Output of a DFT surrogate for materials that may not exist (not first-principles results):

Im-3m Cr(110) on Fd-3m Si(111), fit 2 was studied in ML-r²SCAN+rVV10 (remark: this method failed a lab check), where its work of separation (WoS) equals 3.7 J m-2.